Surrogate-model predictions

When Be at an interstitial site in the first coordination shell of the Zr-on-Si substitution in α-quartz SiO2 is calculated with ML-estimated HSE06 (remark: shallow levels aren't counted), the +2/+1 charge-state transition energy above the VBM is 4.72 eV.
We ran surrogate HSE06 on N at an O site paired with a missing O atom in monoclinic HfO2 (P21/c) (remark: shallow levels aren't counted) and found that its +7/+6 ionization level above the VBM is 0.21 eV.